compound & space group & case & functional & remark & result \\
\hline
rhombohedral CoNi$_{4}$AsTe$_{2}$ & No. 166 & - & ML-HSE06 hybrid DFT & - & predicted energy band gap 0.00 eV \\
rhombohedral K$_{3}$ReClF$_{6}$ & No. 148 & - & ML-r2SCAN meta-GGA & without LO-TO splitting & ω$_{max}$(Γ) 575 cm-1 \\
GaAs/AlAs$_{0.3125}$P$_{0.625}$Sb$_{0.0625}$ heterojunction (substrate: GaAs$_{0.8125}$Sb$_{0.1875}$(001)) & - & - & ML-HSE06 + SOC & this method failed a lab check & conduction-band edge of AlAs$_{0.3125}$P$_{0.625}$Sb$_{0.0625}$ above that of GaAs -0.08 eV \\
Li2MnV3S6 & P-43m & neutral S vacancy, S-rich & ML-r2SCAN meta-GGA & - & defect formation enthalpy ΔH$_{f}$ 3.43 eV \\
orthorhombic CuInUSe$_{3}$ & No. 63 & missing Se atom, growth conditions giving the lowest defect formation energy & ML-r2SCAN+rVV10 with HSE06 band edges & further charges may be stable & ΔH$_{f}$ (E$_{F}$ = E$_{VBM}$ + E$_{g}$/2) 2.07 eV \\
C10H17N3O6 & P-1 & - & ML-r2SCAN+rVV10 & - & electron effective mass m* 9.4 mₑ \\
hexagonal GdCr$_{6}$Ni$_{12}$B$_{9}$ & No. 189 & (11$\bar{2}$1)-oriented surface & ML-r2SCAN meta-GGA & - & work function 4.42 eV \\
tetragonal Ce$_{3}$Y$_{15}$Mn$_{20}$Al$_{8}$Fe$_{10}$ & No. 119 & - & ML-r2SCAN meta-GGA & - & unscreened plasma frequency 1.12 eV \\
Fm-3m La(111) on P63/mmc BN(0001) & - & - & ML-r2SCAN+rVV10 with HSE06 band edges & this method failed a lab check & φ$_{Bn}$ 1.25 eV \\
Rh(001)/BaO-terminated cubic perovskite-structured BaSnO$_{3}$(001) interface & - & - & ML-r2SCAN+rVV10 with HSE06 band edges & - & φ$_{Bn}$ -0.07 eV \\
schafarzikite-type MgSb$_{2}$O$_{4}$ & - & - & ML-r2SCAN+U and HSE06 & - & total (electronic + ionic) dielectric constant 9.0 \\
cubic Mn$_{6}$MgAsN$_{2}$ & No. 225 & - & ML-r2SCAN meta-GGA & - & formation energy per atom -0.39 eV/atom \\
triclinic NaLaSbPO$_{7}$ & No. 2 & - & ML-HSE06 hybrid DFT & - & predicted energy band gap 5.41 eV \\
amorphous Hf44Ni32Ba24 oxide & - & - & ML-r2SCAN with HSE06's shift & a learned potential made the glass; this method failed a lab check & predicted optical band gap (Tauc) 4.62 eV \\
tetragonal AgSiTe & No. 129 & - & ML-r2SCAN meta-GGA & - & intrinsic resistivity at 300 K 32.8 micro-ohm cm \\
two-layer HfTeS slab & - & - & ML-r2SCAN+rVV10 & this method failed a lab check & work of separation 0.278 J m-2 \\
hexagonal Al (aluminium) & No. 194 & Ge as a dilute alloying solute & ML-r2SCAN meta-GGA & - & E$_{sol}$ relative to the pure solute element 0.69 eV \\
tetragonal RaLa$_{2}$ZnS$_{5}$ & No. 140 & missing Ra atom & ML-DD-RSH-CAM & further charges may be stable & transition level ε(0/-) measured from the VBM 0.62 eV \\
orthorhombic SmFeO$_{3}$ (samarium ferrite) & No. 62 & (121)-oriented surface & ML-r2SCAN+U & 4f levels left out & ionization potential (IP) 5.92 eV \\
V$_{3}$Ge(100)/CaTiO$_{3}$(010) interface & - & - & ML-r2SCAN+rVV10 with HSE06 band edges & this method failed a lab check & φ$_{Bn}$ 0.42 eV \\
rhombohedral Fe$_{3}$Si$_{12}$Os$_{2}$RuPt$_{6}$ & No. 160 & - & ML-r2SCAN meta-GGA & - & intrinsic resistivity at 300 K 24.3 micro-ohm cm \\
triclinic K$_{6}$Cd$_{6}$Te$_{8}$PtS$_{15}$ & No. 2 & - & ML-HSE06 hybrid DFT & - & high-frequency relative permittivity 5.72 \\
hexagonal Li$_{3}$Ta$_{7}$O$_{19}$ & No. 176 & - & ML-HSE06 hybrid DFT & - & predicted energy band gap 4.44 eV \\
GeClF & Pna21 & (210) surface & ML-r2SCAN meta-GGA & - & ionization potential (IP) 7.00 eV \\